Task: estimate the ML-r2SCAN+rVV10 result for orthorhombic SrRuO<sub>3</sub>(010) on top of hexagonal CdSe(0001)A (remark: this method failed a lab check).
Answer: work of separation W<sub>sep</sub> 1.19 J/m2

Task: estimate the ML-r2SCAN+rVV10 result for bilayer Ta2SnS6 (remark: this method failed a lab check).
Answer: ideal work of separation 0.303 J/m2

Q: What does ML-r2SCAN+rVV10 give for AgHgAsSe<sub>2</sub> (space group P2<sub>1</sub>/m)?
A: The hole effective mass is 0.38 m0.

Task: estimate the ML-r2SCAN+rVV10 with HSE06 band edges result for the Pt(111)–1L-ZrS<sub>3</sub> interface (remark: this method failed a lab check).
Answer: barrier height Φ<sub>Bn</sub> 0.32 eV

Q: What does ML-r2SCAN+rVV10 with HSE06 band edges give for tetragonal Na<sub>2</sub>HgO<sub>2</sub>(001) deposited on tetragonal SnO(001)?
A: The band offset VBM(Na<sub>2</sub>HgO<sub>2</sub>) − VBM(SnO) is -0.61 eV.

Q: What does ML-r2SCAN give for SrSnP2O8 (space group P-3m1)?
A: The effective mass of electrons is 0.60 m0.

Q: What does ML-r2SCANh give for CsCaWReO<sub>8</sub> (space group P3m1)?
A: The estimated energy gap is 4.92 eV.

Task: estimate the ML-r2SCAN result for Y<sub>0.58</sub>Si<sub>0.25</sub>Ta<sub>0.17</sub>O<sub>1.795</sub> glass (remark: a learned potential made the glass).
Answer: estimated bandgap with tail states 4.19 eV

Q: What does ML-HSE06 + spin-orbit coupling give for the In<sub>0.5</sub>Al<sub>0.5</sub>As<sub>0.5</sub>P<sub>0.5</sub>/AlAsSb (Sb content 87.5%) heterojunction, pseudomorphic on In<sub>0.125</sub>Ga<sub>0.875</sub>Sb(001) (remark: this method failed a lab check)?
A: The band offset VBM(In<sub>0.5</sub>Al<sub>0.5</sub>As<sub>0.5</sub>P<sub>0.5</sub>) − VBM(AlAs<sub>0.125</sub>Sb<sub>0.875</sub>) is -0.29 eV.

Q: What does ML-HSE06 + spin-orbit coupling give for the Zn<sub>0.5625</sub>Mg<sub>0.4375</sub>S<sub>0.8125</sub>Se<sub>0.1875</sub>/ZnSeTe (Te content 37.5%) heterojunction, pseudomorphic on GaAs(001) (remark: this method failed a lab check)?
A: The band offset CBM(ZnSe<sub>0.625</sub>Te<sub>0.375</sub>) − CBM(Zn<sub>0.5625</sub>Mg<sub>0.4375</sub>S<sub>0.8125</sub>Se<sub>0.1875</sub>) is -0.06 eV.

Q: What does ML-r2SCAN give for the (100) surface of HoYPd (space group Pnma)?
A: The surface energy is 1.20 J/m2.

Task: estimate the ML-r2SCAN result for AuPd on amorphous Al2O3 with 7 O/nm² between them (remark: a learned potential made the glass; this method failed a lab check).
Answer: effective workfunction Φ<sub>eff</sub> 6.49 eV

Task: estimate the ML-HSE06 result for AlGeTe3 (space group P-3).
Answer: estimated energy gap 1.58 eV

Q: What does ML-r2SCAN+rVV10 with HSE06 band edges give for cubic SrF<sub>2</sub>(111) deposited on rock-salt KF(100)?
A: The band offset VBM(SrF<sub>2</sub>) − VBM(KF) is -0.53 eV.

Q: What does ML-r2SCAN give for CaY<sub>3</sub>BiSi<sub>3</sub>O<sub>13</sub> (space group P-3) (absolute temperature 300 K)?
A: The lattice thermal conductivity κ<sub>pure</sub> of isotopically pure material is 2.14 W/mK.

Task: estimate the ML-r2SCAN result for a neutral Rh vacancy in RhSi (space group Pnma) (Rh-rich).
Answer: defect formation energy 2.56 eV

Task: estimate the ML-r2SCAN+rVV10 with HSE06 band edges result for R-3m Bi(01-12) on R-3m Bi2Se3(0001) (remark: this method failed a lab check).
Answer: barrier height Φ<sub>Bn</sub> -0.97 eV

Task: estimate the ML-r2SCAN with HSE06 band edges result for HfAl3 on GaN(10-10) (remark: this method failed a lab check).
Answer: barrier height Φ<sub>Bn</sub> 0.61 eV

Q: What does ML-r2SCAN+rVV10 with HSE06 band edges give for monolayer GaSe on RuO2(110) (remark: this method failed a lab check)?
A: The barrier height Φ<sub>Bn</sub> is 2.09 eV.

Q: What does an ML model of a learned potential give for Si<sub>0.72</sub>La<sub>0.28</sub>O<sub>1.86</sub> glass?
A: The density is 3.43 g/cm3.

Q: What does ML-r2SCAN+rVV10 give for CsScGeBr<sub>6</sub> (space group P312)?
A: The estimated energy gap is 3.01 eV.

Task: estimate the ML-r2SCAN+U and HSE06 result for Mg<sub>2</sub>CrO<sub>2</sub>(GaO<sub>3</sub>) (space group Pbam).
Answer: static dielectric constant 9.7

Q: What does ML-HSE06 give for the point defect Mn<sub>Se</sub> in GaSe<sub>2</sub> (space group P1) (remark: further charges may be stable)?
A: The ε(-/0) − E<sub>v</sub> is 0.92 eV.

Task: estimate the ML-r2SCAN+rVV10 with HSE06 band edges result for the Li<sub>2</sub>O(110)–Re(0001) interface.
Answer: barrier height Φ<sub>Bn</sub> 3.39 eV

Q: What does ML-r2SCAN+U give for Ge<sub>2</sub>V<sub>2</sub>O<sub>7</sub> (space group C2/c) (remark: without LO-TO splitting)?
A: The highest-frequency Γ mode without LO–TO splitting is 936 cm⁻¹.

Task: estimate the ML-r2SCAN result for manganese dissolved at low concentration in Ir (space group Fm-3m).
Answer: heat of solution ΔH<sub>sol</sub> from the pure element -0.92 eV

Q: What does ML-r2SCAN+U give for Sr<sub>2</sub>CoPoO<sub>6</sub> (space group P2<sub>1</sub>/c)?
A: The hole effective mass is 1.36 m0.

Q: What does ML-r2SCAN give for Co<sub>0.7</sub>Ni<sub>0.07</sub>B<sub>0.23</sub> glass (remark: a learned potential made the glass)?
A: The energy of formation from the elements is 0.02 eV atom⁻¹.

Task: estimate the ML-r2SCAN result for Y5NbGa6 (space group C2/m).
Answer: Drude plasma frequency 2.58 eV

Q: What does ML-r2SCAN give for the (010) surface of FeSc<sub>2</sub>Pd<sub>3</sub> (space group Cmmm)?
A: The surface energy is 1.43 J/m2.

Task: estimate the ML-r2SCAN+D3 result for Ge<sub>0.39</sub>As<sub>0.28</sub>Se<sub>0.33</sub> glass (remark: a learned potential made the glass).
Answer: estimated bandgap without tail states 1.31 eV

Q: What does ML-HSE06 + spin-orbit coupling give for the AlP/In<sub>0.0625</sub>Al<sub>0.9375</sub>As<sub>0.5625</sub>P<sub>0.4375</sub> heterojunction, pseudomorphic on GaAs(001) (remark: this method failed a lab check)?
A: The band offset VBM(AlP) − VBM(In<sub>0.0625</sub>Al<sub>0.9375</sub>As<sub>0.5625</sub>P<sub>0.4375</sub>) is -0.23 eV.